Estimates, from a fitted model

ML-estimated band gap [electronvolts]
ScSeBr | 2.41
La3Mn2C8N15 | 3.27
Zn2AgInS4 | 2.28
Tl1.7K0.3MoCl6 | 1.76
ErTiPO6 | 3.61
R-3m Mn0.032Ni0.288Bi2Se3 | 0.41
Bi0.1Sb1.9Te3 | 0.23
Al0.6Bi1.4O3 | 3.15